{"formula": "amorphous Ge₁₈Sb₂₅S₅₇", "xc": "ML-r2SCAN+D3", "remark": "a learned potential made the glass", "formation energy per atom (ΔE_f) [eV per atom]": -0.2}
{"formula": "amorphous Hf₀.₅₅Al₀.₄₅O₀.₇₇₉N₀.₆₆₄", "xc": "ML-r2SCAN meta-GGA", "remark": "a learned potential made the glass", "ε(0)": 18}
{"formula": "RbF (100) grown on BeTe (110)", "xc": "ML-r2SCAN+rVV10 with HSE06 band edges", "valence band step from BeTe to RbF [eV]": -1.8}
{"formula": "monoclinic ScGe₃Se₆ (100)", "sg": "P2₁/m", "xc": "ML-r2SCAN+rVV10", "electron work function [eV]": 5.1}
{"formula": "monoclinic C₁₃H₁₃NO₃S", "sg": "P2₁", "case": "pair of C_H and H_C antisite defects, charge: 0", "xc": "ML-r2SCAN meta-GGA", "energy required to interchange two atoms on nearby lattice sites [eV]": 0.9}
{"formula": "tetragonal GaMnTi₂ (001)", "sg": "P4/mmm", "xc": "ML-r2SCAN meta-GGA", "electron work function [eV]": 4.2}
{"formula": "In (101) contact to GeS monolayer", "xc": "ML-r2SCAN+rVV10 with HSE06 band edges", "remark": "this method failed a lab check", "Schottky barrier to the conduction band [eV]": 0.8}
{"formula": "CsNaZrSe3", "sg": "Cmcm", "xc": "ML-r2SCAN+rVV10", "estimated electronic band gap [eV]": 1.5}
{"formula": "rhombohedral Ge₂CrS", "sg": "R3m", "xc": "ML-r2SCAN meta-GGA", "bulk resistivity at room temperature [μΩ cm]": 67}
{"formula": "InAs channel with a BaO dielectric", "xc": "ML-r2SCAN with hybrid band edges", "remark": "a learned potential made the glass; this method failed a lab check", "conduction band offset (barrier for electrons) [eV]": 2.3}
{"formula": "amorphous Si82B18 oxynitride with 28% N", "xc": "ML-r2SCAN meta-GGA", "remark": "a learned potential made the glass", "ε(0)": 4.7}
{"formula": "cubic Rh₃Ni₈Nb₄", "sg": "Pm3̄", "xc": "ML-r2SCAN meta-GGA", "mean linear CTE at room temperature [10⁻⁶/K]": 9}